# Surrogate-model predictions for known or invented materials

Calculations on the Vac_Mn^{×} defect in Mn2Ti4O in No. 227 (under manganese-rich conditions) with ML-DFT-r2SCAN yield a unrelaxed formation energy of 2.00 eV. With ML-DFT-r2SCAN, we obtain for TiNi3 in Pm-3m a zero point energy of 39.4 meV/atom. Calculations on Ta6SiGeS2 in Cmcm with ML-DFT-r2SCAN yield a Young's modulus of 216 GPa. Calculations on Rh5SnAs3 in No. 160 with ML-DFT-r2SCAN yield a permittivity at 633 nm (ε1) of 4.2. Calculations on the Vac_O^{×} defect in W3Mg4TeO16 in No. 5 with ML-DFT-HSE06 yield a change of the net moment by a vacancy of 0.000 μB. Calculations on Fr2CdSe2 in Pbam (at 300 K) with ML-r2SCAN+rVV10 yield an isochoric heat capacity of 1.04 MJ/(m³ K). With ML-DFT-r2SCAN, we obtain for Ba2TbSbO6 in R-3m (at 300 K) a four phonon percent of heat carrying phonons scattering of 26.1. Calculations on WAs2O7 in No. 4 with ML-r2SCAN+U yield a Young's modulus of 59 GPa.